Surrogate-model predictions

Calculations on silicon incorporated on the oxygen sublattice complexed with niobium incorporated on the hafnium sublattice (Si<sub>O</sub>–Nb<sub>Hf</sub>) in monoclinic hafnium oxide with surrogate HSE06 yield a binding energy ((Nb<sub>Hf</sub>-Si<sub>O</sub>)′ from Nb<sub>Hf</sub><sup>•</sup> + Si<sub>O</sub>′′, positive means attraction) of 1.76 eV.